Estimated by a model fitted to DFT

According to estimated r²SCAN+rVV10, cubic DyH2(110) deposited on tetragonal BaWO4(101) (remark: this method failed a lab check: work of separation) has a work of separation W_sep of 0.82 J/m^2.

According to estimated r²SCAN+rVV10, Fm-3m Ag(110) on C2/m Pt3Si(10-1) has a work of separation W_sep of 2.57 J/m^2.

According to estimated r²SCAN+rVV10, hexagonal Zr(0001) deposited on orthorhombic BaZnF4(010) (remark: this method failed a lab check: work of separation) has a work of separation W_sep of 0.96 J/m^2.

At the estimated r²SCAN+rVV10 level, tetragonal Ti5Te4(110) deposited on tetragonal NbPd3(112) shows a work of separation W_sep of 1.94 J/m^2.

According to estimated r²SCAN+rVV10, cubic Nb3Al2C(110) deposited on cubic BaSnO3(110) (remark: this method failed a lab check: work of separation) has a work of separation W_sep of 3.06 J/m^2.

At the estimated r²SCAN+rVV10 level, hexagonal Tl(0001) deposited on tetragonal CaCrO4(100) (remark: this method failed a lab check: work of separation) shows a work of separation W_sep of 0.49 J/m^2.

According to estimated r²SCAN+rVV10, tetragonal MgGeP2(001) deposited on tetragonal PrSF(001) has a work of separation W_sep of 0.9 J/m^2.

At the estimated r²SCAN+rVV10 level, tetragonal Nb3Si2(110) deposited on tetragonal V5Si3(101) shows a work of separation W_sep of 4.92 J/m^2.

According to estimated r²SCAN+rVV10, cubic ZrN(100) deposited on cubic BaNbO3(100) has a work of separation W_sep of 1.68 J/m^2.

At the estimated r²SCAN+rVV10 level, hexagonal Ti5Si3(10-10) deposited on cubic Ag(110) shows a work of separation W_sep of 2.95 J/m^2.

At the estimated r²SCAN+rVV10 level, monoclinic Ni3Sn4(20-1) deposited on tetragonal Sn(101) shows a work of separation W_sep of 1.94 J/m^2.

According to estimated r²SCAN+rVV10, tetragonal LaCuOS(001) deposited on cubic ZnGa2O4(100) has a work of separation W_sep of 1.46 J/m^2.

According to estimated r²SCAN+rVV10, Rh(001) on Mo2C(101) (ζ-Fe2N structure) (remark: this method has passed no lab check, and failed one on pairs that react) has a work of separation W_sep of 4.82 J/m^2.

At the estimated r²SCAN+rVV10 level, cubic ThGe(100) deposited on cubic DyNiSb(110) (remark: this method failed a lab check: work of separation) shows a work of separation W_sep of 1.85 J/m^2.

At the estimated r²SCAN+rVV10 level, cubic SrTl(110) deposited on hexagonal ThIr5(10-10) shows a work of separation W_sep of 2.85 J/m^2.

At the estimated r²SCAN+rVV10 level, tetragonal TaRu(101) deposited on trigonal Ta2C(0001) shows a work of separation W_sep of 5.15 J/m^2.

According to estimated r²SCAN+rVV10, orthorhombic PtGe(001) deposited on cubic Na(110) has a work of separation W_sep of 1.54 J/m^2.

According to estimated r²SCAN+rVV10, tetragonal TaMoN(001) deposited on tetragonal YB4(001) has a work of separation W_sep of 2.3 J/m^2.

According to estimated r²SCAN+rVV10, orthorhombic Ru5Si3(010) deposited on orthorhombic Ag3Sn(100) has a work of separation W_sep of 2.47 J/m^2.

According to estimated r²SCAN+rVV10, the Tl(0001)/InTaO4(010) interface (remark: this method failed a lab check: a work of adhesion's change between two substrates) has a work of separation W_sep of 0.71 J/m^2.

At the estimated r²SCAN+rVV10 level, P63/mmc AuSn(10-11) on I4/mmm MoSi2(110) shows a work of separation W_sep of 2 J/m^2.

At the estimated r²SCAN+rVV10 level, cubic HfW2(100) deposited on cubic Si(110) (remark: this method failed a lab check: work of separation) shows a work of separation W_sep of 4.46 J/m^2.

At the estimated r²SCAN+rVV10 level, monoclinic HfSe3(001) deposited on orthorhombic GdGaO3(001) shows a work of separation W_sep of 0.68 J/m^2.

According to estimated r²SCAN+rVV10, tetragonal Ta5Si3(211) deposited on orthorhombic Zr3AlN(001) has a work of separation W_sep of 3.52 J/m^2.